Estimates only: a machine-learned model predicted what each named method would give, and no value below is a calculation or measurement. Some random noise has been added.

According to surrogate DFT-HSE06, the binding energy (positive if they attract) (between neutral defects) for the W–Nb complex (W_{Ge}–Nb_{i}) in zinc-blende Si0.5Ge0.5 (alloy with ordered site occupancy) equals about 2.0 eV.
For F on Si's site next to interstitial Mn in zinc-blende SiGe (F-43m, an ordered alloy), we find the surrogate DFT-HSE06 binding energy (positive if they attract) (between neutral defects) to be 2.3 eV.
We consider an interstitial cobalt atom attached to a dopant-vacancy complex of composition Bi2V in diamond-cubic Ge (Fd-3m), for which the surrogate DFT-HSE06 neutral-interstitial binding energy is 2.4 eV.
Within surrogate DFT-HSE06, the pair binding energy for neutral defects (energy released on pairing) for Nb on Ge's site next to Y on Ge's site in zinc-blende SiGe (F-43m, an ordered alloy) comes to about 2.0 eV.
The table lists the surrogate DFT-HSE06 binding energy Eb for neutral pair from neutral constituents (positive means attraction) for a Bᵢ-Hᵢ pair in zincblende Si₀.₅Ge₀.₅ (ordered alloy structure) as about 2.8 eV.
Here the binding energy (neutral defects, > 0 is attractive) for a complex of a Cu-on-Si substitution and a Ga-on-Ge substitution in zinc blende Si0.5Ge0.5 (ordered alloy structure) is given by surrogate DFT-HSE06 as 0.63 eV.
When Na at an interstitial site adjacent to a substitutional Re impurity in Ge is treated with surrogate DFT-HSE06, the binding energy (positive if they attract) (between neutral defects) is 1.15 eV.
The value we adopt for the surrogate DFT-HSE06 E_bind for neutral pair from neutral constituents (positive means attraction) of a complex of an O substitutional on Si and a Ta interstitial in zinc-blende Si0.5Ge0.5 (F-43m, ordered alloy structure) is 2.8 eV.
